# Neural-network predictions (not first-principles results)

| Crystal | Space group | Method | Remark | Result |
|---|---|---|---|---|
| Dy9O8F11 | P6_3/mmc, no. 194 | ML-HSE06 | 4f levels left out | predicted band gap 6.48 eV |
| TeO3(1 0 0) surface | F-43m, no. 216 | ML-r2SCAN+U | - | ionization potential 8.27 eV |
| KY4Cr3Si2W10S36 | P-1, no. 2 | ML-r²SCAN | - | predicted band gap 0.65 eV |
| Sb(0001) in contact with TaB(111) | - | ML-r2SCAN+rVV10 | this method failed a lab check | reversible work per unit area to separate the interface into two free surfaces 1.38 J/m² |